ML estimates for real and hypothetical materials (not calculations)

When Zr2Al6In2Co3Pd2Rh (Amm2) is calculated with ML-r2SCAN, the magnetic moment is 0.000 μB per atom.

When yttrium zinc selenide (Y2Zn2Se5) (P42/nmc) is calculated with ML-r2SCAN+rVV10 and r2SCAN, the electron polaron binding is 33 meV.

When KAs2SO2Cl5 (P21/m) is calculated with ML-r2SCAN+rVV10, the gap slope with pressure is -56 meV/GPa.

We ran ML-r2SCAN on PdGeO4 (I41md) and found that its distance to the next conduction band is 0.64 eV.